formula & space group & case & functional & remark & result \\
\hline
monoclinic ordered Sr$_{1.5}$Ca$_{1.5}$Al$_2$Se$_4$O$_2$ & P2$_1$ & Se$_{i}$ defect & ML-r²SCAN with HSE06 band edges & further charges may be stable & transition level above valence band (0/-1) 2.33 eV \\
a-Sb$_{0.14}$Te$_{0.59}$Se$_{0.27}$ & - & - & an ML model of a learned potential & - & density 5.58 g/cm³ \\
rhombohedral Al$_{12}$Zn$_3$P$_{12}$PdSe$_4$ & R3m & - & ML-r²SCAN & - & mean lattice thermal conductivity with one isotope of each element at 300 K by the Boltzmann equation in r2SCAN 8.9 W/(m K) \\
Zr$_{0.8}$Mg$_{0.2}$O$_{1.8}$ on top of gallium nitride & - & - & ML-r²SCAN with hybrid band edges & a learned potential made the glass; this method failed a lab check & electron barrier 1.46 eV \\
sodium tantalate (120) with a nickel(001) overlayer & - & - & ML-r²SCAN+rVV10 & this method failed a lab check & work of separation 1.28 J/m² \\
orthorhombic MgPdO$_3$ & C222$_1$ & (010) surface, from the bulk band edges & ML-HSE06 & - & ionization energy 7.88 eV \\
tetragonal TiCu$_2$Pt$_9$ & P4/mmm & - & ML-r²SCAN & - & bulk modulus 250 GPa \\
Ag2WMoSe6 & Fm-3m & - & ML-r²SCAN & - & formation energy -0.23 eV/atom \\
MnPt2 & I4/mmm & - & ML-r²SCAN & - & predicted band gap 0.00 eV \\
tetragonal NiRh$_4$IrGa$_2$ & P4/mmm & - & ML-r²SCAN & - & formation energy -0.33 eV/atom \\
Sc3AlB & Pm-3m & - & ML-r²SCAN & - & shear modulus 59 GPa \\
a-Al$_{0.46}$Si$_{0.34}$Mg$_{0.2}$O$_{1.57}$ & - & - & an ML model of a learned potential & - & density 2.64 g/cm³ \\
monolayer ZrS3 on Al(100) & - & - & ML-r²SCAN+rVV10 with HSE06 band edges & this method failed a lab check & electron barrier 0.11 eV \\
amorphous SiO$_2$/HfO$_2$ interface modified by an oxide layer of 50 at.% Tb and 50 at.% Ti on a cation basis & - & - & ML-r²SCAN & a learned potential made the glass; this method failed a lab check; the HfO2 is largely crystalline & threshold shift -0.205 V \\
trigonal Li$_2$Ba$_2$Mg$_2$SiTe$_3$ & P-3m1 & - & ML-r²SCAN & - & electronic permittivity by r2SCAN 7.24 \\
tetragonal ordered MgHf$_{0.5}$Zr$_{0.5}$Rh$_2$ & P4/mmm & (001) surface & ML-r²SCAN & - & surface energy 2.07 J/m2 \\